Fm-3m LaSe(100) on Fdd2 Ba3P4(110) | ML-r2SCAN+rVV10 with HSE06 band edges (remark: this method failed a lab check) | electron barrier 0.04 eV
copper gallium oxide (Cu2Ga2O5) in Pna2_1, (100)-oriented surface, from the bulk band edges | ML-DFT-HSE06 | ionization energy 7.13 eV
P-3m1 CaMg2Bi2(10-11) on C2/c PrNbO4(110), fit 2 | ML-r2SCAN+rVV10 with HSE06 band edges (remark: 4f levels left out) | valence offset (film less substrate) 4.58 eV
β-In0.25Al0.75GaO3/β-Ga0.5Al1.5O3 heterojunction on β-Al0.25Ga1.75O3(−201) | an ML model of a dielectric-dependent hybrid + SOC (remark: this method failed a lab check) | hole barrier from the first layer into the second 0.45 eV
Ag(100) [Fm-3m] contact to Fe3Al2Si3(001) [P-1] | ML-r2SCAN+rVV10 with HSE06 band edges (remark: this method failed a lab check) | electron barrier 0.90 eV
Ca3P2O8 in R-3, temperature: 300 | ML-DFT-r2SCAN | mean lattice thermal conductivity with one isotope of each element at 300 K by the Boltzmann equation in r2SCAN 1.55 W/(m K)
BaCaOAg in R3m | ML-DFT-r2SCAN | plasma frequency 2.80 eV
PbCeMn2O8 in I-4m2 | ML-r2SCAN+U+rVV10 | bulk modulus 167 GPa
BiOBr(001) [P4/nmm]/CuI(100) [F-43m] interface, coincidence cell 2 | ML-r2SCAN+rVV10 (remark: this method failed a lab check) | work of separation 0.16 J/m²
Cu2InGeTe4 in I-42m | ML-r2SCAN+rVV10 | energy of formation -0.14 eV/atom
Sr2ThPdO6 in I4/m, neutral Sr vacancy, Sr-rich | ML-DFT-r2SCAN | defect formation energy 8.78 eV
amorphous 55Lu2O3·45SrO | ML-DFT-r2SCAN (remark: a learned potential made the glass) | static dielectric constant 14.4
Lu14ZrSc3Ga9H24O29 in Iba2 | ML-DFT-r2SCAN | energy of formation -2.19 eV/atom
Ag0.5K0.5NbO3/CaSnO3 heterojunction on GdScO3(001) | an ML model of a dielectric-dependent hybrid + SOC (remark: this method failed a lab check) | electron barrier from the first layer into the second 1.13 eV
intermetallic Mo11Co5(110) slab in P4/mmm | ML-DFT-r2SCAN | adsorption energy of H by r2SCAN -0.93 eV
Mg3V6Cu2N4O20 in R3m | ML-r2SCAN+U | mean electron mass 9.6 m_e
Hf in P6_3/mmc, dilute Ni impurity | ML-DFT-r2SCAN | heat of solution from its element 0.69 eV
monolayer GaS on Pd(100) | ML-r2SCAN+rVV10 | unrelaxed work of separation 1.33 J/m²
Mg2SeS in P3m1, substitutional palladium impurity at the magnesium site | ML-r2SCAN with HSE06 band edges (remark: further charges may be stable) | transition level above valence band (+1/0) 0.80 eV
neodymium tantalum niobium oxide (Nd4TaNb3O16) in Cmcm | ML-DFT-r2SCAN | bulk modulus 142 GPa
Cs2HgO2(001) [I4/mmm]/Bi2O2Se(112) [I4/mmm] interface | ML-r2SCAN+rVV10 (remark: this method failed a lab check) | work of separation 0.45 J/m²
amorphous Zn58Hf42 oxide | ML-r2SCAN+rVV10 (remark: a learned potential made the glass) | density 7.58 g/cm³
Ge0.9375Sn0.0625/In0.5Ga0.5P on Si0.875Ge0.125(001) | ML-HSE06 + SOC (remark: this method failed a lab check) | hole barrier from the first layer into the second 1.16 eV
Ga7ZnKAs2P6 in C2/c, substitutional germanium impurity at the phosphorus site | ML-r2SCAN+rVV10 with HSE06 band edges (remark: further charges may be stable) | transition level above valence band (+1/0) 0.01 eV